Calculated results with some random noise added

crystal, space group, case, functional, remark, result
rutile SnO2, P42/mnm, In on Sn's site next to Zn on Sn's site, approximate HSE06, the host may rearrange around In_Sn–Zn_Sn(-1), "complex binding energy ((In_Sn-Zn_Sn)⁻ from In_Sn⁻ + Zn_Sn⁰, positive means attraction) 0.89 eV"
zincblende indium phosphide, F-43m, carbon–carbon complex (C_P–C_P), approximate HSE06, -, "complex binding energy ((C_P-C_P)²⁻ from C_P⁻ + C_P⁻, positive means attraction) -0.15 eV"
corundum (alumina), -, titanium–zirconium complex (Ti_Al–Zr_Al), approximate HSE06, -, "complex binding energy (neutral pair from neutral constituents, positive means attraction) 1.17 eV"
molybdenite (molybdenum disulfide), P6_3/mmc, oxygen–rhenium complex (O_S–Re_Mo), approximate HSE06, the donor level of Re_Mo is probably too deep, "complex binding energy (Fermi energy at mid-gap, positive means attraction) -0.52 eV"